{"formula": "orthorhombic K2CdSnTe2Se2", "sg": "Fmm2", "xc": "ML-HSE06", "predicted electronic band gap [eV]": 1.8}
{"formula": "tetragonal Na3KCl4", "sg": "I4/mmm", "xc": "ML-HSE06", "predicted electronic band gap [eV]": 6.5}
{"formula": "triclinic Yb2Te4SO14", "sg": "P-1", "xc": "ML-HSE06", "predicted electronic band gap [eV]": 4.0}
{"formula": "trigonal Ba3ScAlN4", "sg": "P3m1", "xc": "ML-DD-r2SCANH with spin-orbit coupling", "predicted electronic band gap [eV]": 2.0}
{"formula": "NSe2", "sg": "C2/m", "xc": "ML-G0W0 with spin-orbit coupling", "predicted electronic band gap [eV]": 1.6}
{"formula": "NaAlPo2", "sg": "I4/mcm", "xc": "ML-HSE06", "predicted electronic band gap [eV]": 1.4}
{"formula": "orthorhombic LiErSnO4", "sg": "Imma", "xc": "ML-HSE06", "remark": "4f levels left out", "predicted electronic band gap [eV]": 4.6}
{"formula": "orthorhombic Mg4ZnS5", "sg": "Cmc21", "xc": "ML-HSE06", "predicted electronic band gap [eV]": 4.3}
{"formula": "orthorhombic CsNaO", "sg": "Ama2", "xc": "ML-HSE06", "predicted electronic band gap [eV]": 3.0}
{"formula": "orthorhombic YbAm2O4", "sg": "Pbam", "xc": "ML-HSE06", "predicted electronic band gap [eV]": 0.0}
{"formula": "triclinic La12Ag6Sn5N2F14", "sg": "P-1", "xc": "ML-HSE06", "predicted electronic band gap [eV]": 0.0}
{"formula": "monoclinic LiMgCdInSe4", "sg": "Pc", "xc": "ML-HSE06", "predicted electronic band gap [eV]": 2.6}